{"compound": "KTa0.75Nb0.25O3/Ba0.5Ca0.5HfO3 on SrTiO3(001)", "method": "an ML model of a dielectric-dependent hybrid with spin–orbit coupling", "remark": "this method failed a lab check", "CBO (Ba₀.₅Ca₀.₅HfO₃ relative to KTa₀.₇₅Nb₀.₂₅O₃) [eV]": 2.36}